Task: estimate the ML-r²SCAN shifted to the HSE06 gap result for UBa<sub>2</sub>Te<sub>2</sub>N<sub>2</sub> [#44].
Answer: refractive index along the c axis at 589 nm 3.21

Task: estimate the ML-r²SCAN shifted to the HSE06 gap result for AlInF<sub>4</sub> [#12].
Answer: refractive index n (λ → ∞) 1.84

Task: estimate the ML-r2SCAN result for Y2Ni2Ga [Cmmm].
Answer: daylight transmittance of a 10 nm film 28.6 %

Q: What does ML-r²SCAN with HSE06 band edges give for a Li-on-Zn substitution in Ga<sub>4</sub>ZnAs<sub>4</sub>S [#160] (remark: further charges may be stable)?
A: The (0/-) thermodynamic transition level below the conduction band edge is 1.42 eV.

Q: What does ML-r²SCAN+rVV10 shifted to the HSE06 gap give for CaAsO<sub>3</sub>F [#14]?
A: The α<sub>dir</sub>(589 nm) is 0.0 per μm.

Task: estimate the ML-r2SCAN result for Pt<sub>4</sub>Ir [#71].
Answer: current spin polarization 0 %

Task: estimate the ML-r2SCAN result for Mo<sub>2</sub>ZnV<sub>10</sub>Mn<sub>10</sub>Sc [#62].
Answer: single-crystal elastic constant C44 67.7 GPa

Task: estimate the ML-r2SCAN result for Au<sub>3</sub>Pd<sub>4</sub>Ni [#123].
Answer: bulk modulus B 170 GPa